Machine-learning estimates, not calculations

Task: estimate the ML-r2SCAN+rVV10 result for NbTe2(10-1) covered by La10Si8O3(10-10).
Answer: work of separation 1.11 J/m²

Q: What does ML-r2SCAN+rVV10 give for Cu3Al(100) covered by HoTl(111)?
A: The work of separation is 2.29 J/m².

Q: What does ML-r2SCAN+rVV10 give for the CoSi(001) (FeSi type)/Nb(110) interface (remark: this method has passed no lab check, and failed one on pairs that react)?
A: The work of separation is 4.34 J/m².

Task: estimate the ML-r2SCAN+rVV10 result for BaTiF6(01-12) covered by Ta(100) (remark: this method failed a lab check: work of separation).
Answer: work of separation 1.2 J/m²

Q: What does ML-r2SCAN+rVV10 give for Ta2AlC(0001) covered by MoSi2(001)?
A: The work of separation is 4.85 J/m².

Task: estimate the ML-r2SCAN+rVV10 result for Pm-3m ScPt3(100) on Cmce Ba2PdF6(100) (remark: this method failed a lab check: work of separation).
Answer: work of separation 1.55 J/m²

Q: What does ML-r2SCAN+rVV10 give for ZnRh2O4(100) covered by PbClF(001)?
A: The work of separation is 1.12 J/m².

Task: estimate the ML-r2SCAN+rVV10 result for Pm-3m MgAg(110) on Pn-3m SiC2N4(100) (remark: this method failed a lab check: work of separation).
Answer: work of separation 1.02 J/m²

Task: estimate the ML-r2SCAN+rVV10 result for CuBr(111)A covered by ZnSe(111)A.
Answer: work of separation 0.96 J/m²

Q: What does ML-r2SCAN+rVV10 give for Nb3Al2C(100) covered by Sc3InN(100)?
A: The work of separation is 3.33 J/m².

Task: estimate the ML-r2SCAN+rVV10 result for I41md NbP(101) on P-6m2 ZrTe(10-11).
Answer: work of separation 3.06 J/m²

Q: What does ML-r2SCAN+rVV10 give for Fm-3m Mg2Ge(110) on P-43m Cu3TaS4(110)?
A: The work of separation is 0.97 J/m².

Task: estimate the ML-r2SCAN+rVV10 result for NbRu(101) covered by Ti5Si3(10-10).
Answer: work of separation 4.58 J/m²

Task: estimate the ML-r2SCAN+rVV10 result for Mo3B2(100) covered by LuPd(110).
Answer: work of separation 3.39 J/m²

Q: What does ML-r2SCAN+rVV10 give for P4mm PbTiO3(100) on Cmcm BaZnOS(010)?
A: The work of separation is 0.66 J/m².

Task: estimate the ML-r2SCAN+rVV10 result for P63/mmc Be(10-11) on Fd-3m YIr2(111).
Answer: work of separation 3.6 J/m²